Rough figures, taken from calculations and perturbed at random.

In the case of F_i at the GaAs/Ge(110) heterointerface (sheet concentration of 1.46×10¹⁴ atoms/cm²), the segregation energy (from the interior of Ge) from approximate r2SCAN is -0.2 eV.
Q: What is the approximate HSE06 + SOC hole barrier from the first layer into the second for In0.4375Al0.5625As0.8125Sb0.1875/In0.25Al0.375Ga0.375Sb on GaSb(001)? A: about -0.5 eV.
Approximate PBE0 transition level above valence band (+4/+3) for a complex of a substitutional nitrogen impurity at the oxygen site and a substitutional yttrium impurity at the zirconium site in monoclinic zirconia: 1.47 eV.
According to approximate PBE0, the transition level above valence band (+1/0) for a complex of a substitutional fluorine impurity at the oxygen site and a substitutional nitrogen impurity at the oxygen site in ferroelectric orthorhombic hafnium oxide equals about 2.11 eV.
Checked the approximate r2SCAN energy relative to the main interface site (in place of In, in the third atomic layer of InP) for Zn in place of Al or In at the interface of In0.5Al0.5As on InP(001) (1.43×10¹⁴ per cm²) and got about 0.0 eV.
Entry for a complex of a substitutional aluminum impurity at the silicon site and a substitutional magnesium impurity at the silicon site in quartz (silica) (P3_221): approximate HSE06 transition level above valence band (-1/-2) = about 3.1 eV.
The table lists the approximate r2SCAN+rVV10 with HSE06 band edges hole barrier from the lower sheet into the upper for a WSeTe/PdSe2 van der Waals heterostructure (remark: this method failed a lab check: barrier for holes) as -1.19 eV.
With approximate HSE06, the binding energy (positive if they attract) (between neutral defects) for a complex of a substitutional chlorine impurity at the oxygen site and a substitutional yttrium impurity at the zirconium site in monoclinic zirconia (P2_1/c) is 4.7 eV.
Note on C on O's site next to Si on Hf's site in HfZrO4 (Pc, an ordered alloy): metastable transition level above valence band (+4/+3) with approximate HSE06 is about 3.31 eV.
The segregation energy per defect for the Ru (11-24) GB + C interstitial (site #2), according to approximate r2SCAN, is about -1.5 eV.
Approximate r2SCAN+rVV10 with HSE06 band edges electron barrier for Ir(001) on ZrO2(111) (baddeleyite structure): 2.3 eV.
Density functional theory with approximate HSE06 puts the metastable transition level below conduction band (-1/-2) for a complex of a substitutional oxygen impurity at the nitrogen site and an interstitial hydrogen atom in beta-silicon nitride at about 1.05 eV.
The electron barrier from the first layer into the second for the junction between ZnMgSe (Zn fraction 0.1875) and CdMgSe (Cd fraction 0.0625), strained to InP (001), according to approximate HSE06 + SOC, is about 0.15 eV.
